Estimates, from a fitted model

# ML-estimated band gap [eV]; ML-estimated CTE [10⁻⁶/K]; ML-estimated volume modulus [GPa]; ML-estimated enthalpy of formation ΔH_f [eV/at.]
KSn0.1Sb0.9 is 0.81 32 16.2 -0.47
CuGa0.9In0.1O2 is 2.46 7.5 183 -1.57
Ag3AsSe4 is 0.93 12 39.3 -0.11
Gd0.5Ti1.5Se3 is 0.30 14 69 -1.50
Gd4Zn6Cd3W3O24 is 3.43 9 135 -2.39
Ge2H6Se is 4.23 24 8.8 0.03
Mg0.05Zn0.95Bi2S6 (space group P4_2/mnm) is 1.11 12 49.1 -0.40
CsBa2P3O10 is 6.68 19 37.4 -2.93
KRbS is 2.85 31 20.4 -1.30
InAs0.24P0.76 is 1.15 5.1 65 -0.35
ZnAg2GeSe4 is 1.61 6.5 51 -0.39
AgGa0.9In0.1Te2 is 1.26 8 40.3 -0.32
CsTbSe2 (space group R-3m) is 2.94 16 38.7 -2.00
ZnAs2MoO7 is 3.33 17 35.4 -1.66
Na2Cu(SnS3)2 is 1.76 17 30.1 -0.74
K2H0.99Li0.01BrO is 5.04 30 17.9 -1.67